Estimated by a model fitted to DFT

At the ML-estimated DFT-HSE06 level, Mn on Hf's site next to Re on Si's site in HfSiO4 (space group I41/amd) shows a binding energy Eb (neutral pair from neutral constituents, positive means attraction) of 2.91 eV. According to estimated DFT-HSE06, substitutional Si on the Ga site complexed with a missing N atom (Si_Ga–V_N) in wurtzite GaN has a binding energy Eb (Fermi energy at the valence band edge, positive means attraction) of -1.58 eV. According to ML-DFT-HSE06, a substitutional Ga impurity complexed with K at an interstitial site (Ga_Ge–K_i) in diamond-cubic Ge has a binding energy Eb (Fermi energy at the valence band edge, positive means attraction) of 0.42 eV. According to ML-predicted DFT-HSE06, substitutional Mg on the Si site complexed with a missing Ge atom (Mg_Si–V_Ge) in zinc blende Si0.5Ge0.5 (modeled as an ordered alloy) has a binding energy Eb (Fermi energy at the conduction band edge, positive means attraction) of 0.55 eV. According to ML-DFT-HSE06, substitutional Be on the Hf site complexed with substitutional Ca on the Hf site (Be_Hf–Ca_Hf) in monoclinic HfO2 has a binding energy Eb (Be_Hf^× + Ca_Hf′′ ⇌ (Be_Hf-Ca_Hf)′′, positive means attraction) of 1.37 eV. According to ML-estimated DFT-HSE06, substitutional La on the Ga site complexed with a missing O atom (La_Ga–V_O) in β-Ga2O3 has a binding energy Eb (neutral pair from neutral constituents, positive means attraction) of 0.28 eV. At the ML-estimated DFT-HSE06 level, substitutional Mg on the Si site complexed with substitutional Ti on the C site (Mg_Si–Ti_C) in 4H-SiC shows a binding energy Eb (Mg_Si^× + Ti_C^•• ⇌ (Mg_Si-Ti_C)^••, positive means attraction) of 2.32 eV. According to ML-DFT-HSE06, Si on Sc's site next to interstitial Ni in cubic Sc2O3 (space group Ia-3) has a binding energy Eb (Si_Sc^• + Ni_i^•• ⇌ (Si_Sc-Ni_i)^•••, positive means attraction) of 0.32 eV. According to estimated DFT-HSE06, Sc on Zr's site next to a vacancy of Si in ZrSiO4 (space group I41/amd) has a binding energy Eb (Sc_Zr′ + V_Si^× ⇌ (Sc_Zr-V_Si)′, positive means attraction) of 0.17 eV. According to ML-predicted DFT-HSE06, vanadium at an interstitial site complexed with vanadium at an interstitial site in diamond cubic Si (space group #227) has a binding energy Eb (neutral pair from neutral constituents, positive means attraction) of 1.5 eV. At the ML-DFT-HSE06 level, substitutional P on the Si site complexed with substitutional Y on the Si site (P_Si–Y_Si) in β-Si3N4 shows a binding energy Eb (P_Si^• + Y_Si′ ⇌ (P_Si-Y_Si)^×, positive means attraction) of 0.97 eV. At the surrogate DFT-HSE06 level, Cd on In's site next to Y on In's site in zinc-blende InP (space group F-43m) shows a binding energy Eb (neutral pair from neutral constituents, positive means attraction) of 0.01 eV. At the ML-DFT-HSE06 level, interstitial K next to interstitial O in alpha-quartz SiO2 (space group P3221) shows a binding energy Eb (K_i^• + O_i^• ⇌ (K_i-O_i)^••, positive means attraction) of -0.76 eV. According to ML-predicted DFT-HSE06, Ba on Al's site next to C on Al's site in alpha-Al2O3 (space group R-3c) has a binding energy Eb (Ba_Al′ + C_Al′ ⇌ (Ba_Al-C_Al)′′, positive means attraction) of 0.82 eV. At the estimated DFT-HSE06 level, Al on Ga's site next to Zn on O's site in InGaZnO4 (space group P2/m) (an ordered alloy) shows a binding energy Eb (neutral pair from neutral constituents, positive means attraction) of 0.04 eV. According to estimated DFT-HSE06, substitutional Li on the Ga site complexed with Cr at an interstitial site (Li_Ga–Cr_i) in 3C-GaP has a binding energy Eb (Li_Ga′′ + Cr_i^• ⇌ (Li_Ga-Cr_i)′, positive means attraction) of 1.38 eV. At the ML-DFT-HSE06 level, substitutional Ag on the Zn site complexed with substitutional P on the Zn site (Ag_Zn–P_Zn) in sphalerite ZnSe shows a binding energy Eb (Ag_Zn′ + P_Zn^• ⇌ (Ag_Zn-P_Zn)^×, positive means attraction) of 0.6 eV. At the ML-predicted DFT-HSE06 level, substitutional As on the N site complexed with a native N interstitial (As_N–N_i) in wurtzite AlN shows a binding energy Eb (neutral pair from neutral constituents, positive means attraction) of 0.61 eV. At the ML-predicted DFT-HSE06 level, substitutional N on the O site complexed with substitutional W on the La site (N_O–W_La) in rhombohedral perovskite LaAlO3 shows a binding energy Eb (N_O′ + W_La′ ⇌ (N_O-W_La)′′, positive means attraction) of 0.49 eV. According to ML-DFT-HSE06, substitutional N on the As site complexed with O at an interstitial site (N_As–O_i) in ZB GaAs has a binding energy Eb (Fermi energy at mid-gap, positive means attraction) of 0.57 eV. At the ML-predicted DFT-HSE06 level, substitutional Li on the Zn site complexed with substitutional W on the Zn site (Li_Zn–W_Zn) in zinc blende ZnTe shows a binding energy Eb (neutral pair from neutral constituents, positive means attraction) of 1.3 eV. At the ML-DFT-HSE06 level, substitutional Ga on the La site complexed with Cu at an interstitial site (Ga_La–Cu_i) in hexagonal La2O3 (space group #164) shows a binding energy Eb (neutral pair from neutral constituents, positive means attraction) of 0.95 eV. At the ML-predicted DFT-HSE06 level, substitutional Se on the O site complexed with substitutional Ti on the Zr site (Se_O–Ti_Zr) in ordered Hf0.5Zr0.5O2 (space group #7) (modeled as an ordered alloy) shows a binding energy Eb (neutral pair from neutral constituents, positive means attraction) of 0.68 eV. According to surrogate DFT-HSE06, substitutional Sb on the In site complexed with Li at an interstitial site (Sb_In–Li_i) in CuAu-I ordered In0.5Ga0.5As (modeled as an ordered alloy) has a binding energy Eb (Sb_In^•• + Li_i^• + 2 e⁻ ⇌ (Sb_In-Li_i)^•, positive means attraction) of -0.29 eV. At the estimated DFT-HSE06 level, a substitutional B impurity complexed with Cu at an interstitial site (B_C–Cu_i) in diamond (C) shows a binding energy Eb (neutral pair from neutral constituents, positive means attraction) of 5.08 eV. At the ML-predicted DFT-HSE06 level, interstitial Cu next to interstitial F in monoclinic ZrO2 (space group P21/c) shows a binding energy Eb (Fermi level at the host's own trapped hole's level, positive means attraction) of -0.14 eV. According to ML-DFT-HSE06, substitutional Zr on the Ge site complexed with Fe at an interstitial site (Zr_Ge–Fe_i) in quartz-type GeO2 has a binding energy Eb (Fermi level at the host's own trapped hole's level, positive means attraction) of 0.18 eV.